Machine-learning estimates for known or invented materials (not first-principles results).

We ran an ML model of a dielectric-dependent hybrid + spin-orbit coupling on the β-Ga$_2$O$_3$/β-Ga$_{0.75}$Al$_{1.25}$O$_3$ heterojunction grown on β-Al$_{1.25}$In$_{0.5}$Ga$_{0.25}$O$_3$(010) (remark: this method failed a lab check) and found that its hole barrier from the first layer into the second is 0.08 eV.
We ran ML-r2SCAN+rVV10 on amorphous magnesium silicon oxynitride (Mg$_{0.96}$Si$_{0.04}$O$_{0.769}$N$_{0.18}$) (remark: a learned potential made the glass) and found that its formation energy is -2.36 eV/atom.